# A fitted model's guesses for known or invented materials

Calculations on YIn2Pb2Cl3F6 [Cm, monoclinic] with ML-r2SCAN+rVV10 shifted to the HSE06 gap yield a double refraction for 589 nm light of 0.105.